Machine-learning estimates for real and hypothetical materials.

When Li on Be's site in Zn3BeTe4 (I-42m) is calculated with ML-HSE06 (remark: further charges may be stable), the charge-state transition level (1-/0) referenced to the VBM is 0.1 eV. We ran ML-r²SCAN with HSE06 band edges on an Al vacancy in AlMgN₃Si (Cc) (remark: further charges may be stable) and found that its charge-state transition level (1-/0) referenced to the VBM is 1.7 eV.